Task: estimate the ML-r2SCAN result for a neutral Gd vacancy (VGd) in GdPdP (space group P-6m2) (Gd-rich chemical potentials).
Answer: formation energy 4.4 eV

Q: What does ML-r2SCAN+rVV10 give for a neutral Sb vacancy (VSb) in Fe3Sb4S3 (space group R-3m) (Sb-rich chemical potentials)?
A: The formation energy is 0.8 eV.

Task: estimate the ML-r2SCAN result for a neutral Se vacancy (VSe) in Ag2AlBSe4 (space group I-4) (Se-rich chemical potentials).
Answer: formation energy 2.5 eV

Q: What does ML-r2SCAN+rVV10 give for a neutral Br vacancy (VBr) in Cs4AgBr3 (space group P4/mmm) (Br-rich chemical potentials)?
A: The formation energy is 4.2 eV.